ML-r²SCAN with HSE06 band edges predicts that the point defect Pa$_\text{Bi}$ in BiO$_4$Pa (I4$_1$/a, No. 88) (remark: further charges may be stable) has a transition level above valence band (+1/0) of 3.14 eV.

ML-r²SCAN+rVV10 with HSE06 band edges predicts that the point defect Cl$_\text{S}$ in Na$_2$NiSSe (Cmc2$_1$, No. 36) (remark: further charges may be stable) has a transition level above valence band (+1/0) of 1.10 eV.

ML-r²SCAN with HSE06 band edges gives the point defect Te$_\text{N}$ in Ga$_2$GeN$_4$Zn (I$\bar{4}$2m, No. 121) (remark: further charges may be stable) a transition level above valence band (+1/0) of 2.94 eV.

ML-r²SCAN with HSE06 band edges gives N on O's site in CdLa2O4 (P-4m2) (remark: further charges may be stable) a transition level above valence band (+1/0) of 1.24 eV.